| crystal | space group | system | theory | remark | result |
|---|---|---|---|---|---|
| BeGaAlSe$_{4}$ | I-4, tetragonal | neutral V$_{\mathrm{Se}}$ defect, Se-rich | ML-r²SCAN | - | formation enthalpy 3.21 eV |
| In0.75Ga0.25P/GaAs on InP(001) | - | - | ML-HSE06 with spin–orbit coupling | this method failed a lab check | band offset CBM(GaAs) − CBM(In$_{0.75}$Ga$_{0.25}$P) -0.14 eV |
| Ti$_{5}$Si$_{4}$B$_{6}$C$_{5}$ | C2/m, monoclinic | - | ML-r²SCAN | - | K$_{0}$ 214 GPa |
| Ba$_{5}$Se$_{4}$S | Immm, orthorhombic | N$_{\mathrm{S}}$ defect | ML-HSE06 | further charges may be stable | acceptor ionization energy (0/-1) 1.86 eV |